Estimated by a model fitted to DFT

* β-N4Si3 [P6_3/m], pair made of Si-site Fe and a C interstitial defect (Fe(Si)–C(i)): ML-HSE (remark: shallow levels aren't counted) acceptor ionization energy (0/-) 2.74 eV
* 4H-SiC [P63mc], Ge on C's site next to interstitial Li: estimated HSE pairing energy (energy released on pairing) for (Ge(C)–Li(i))⁺ formed from Ge(C)⁰ + Li(i)⁺ 0.35 eV
* monoclinic HfO2, Co interstitial migration, triply positive: ML-estimated r²SCAN migration barrier 3.69 eV
* α-Al2O3, pair made of a vacancy on the Al sublattice and a Mn interstitial defect (V(Al)–Mn(i)): ML-estimated HSE (remark: shallow levels aren't counted) charge-state transition level (2-/3-) under the CBM 0.87 eV